Machine-learning estimates, not calculations

{"formula": "NiAl(110) on Zr-ended SrZrO3(101) (orthorhombic perovskite structure)", "xc": "estimated r²SCAN+rVV10", "remark": "this method failed a lab check: a work of adhesion's change between two substrates", "work of separation [J/m²]": 1.39}
{"formula": "P-421c Pd4S(100) on Fm-3m NiSi2(110)", "xc": "estimated r²SCAN+rVV10", "work of separation [J/m²]": 3.53}